At the ML-r²SCAN level, Mg5IrAg4 in R-3m (remark: without LO-TO splitting) shows a highest zone-center phonon of 278 cm⁻¹.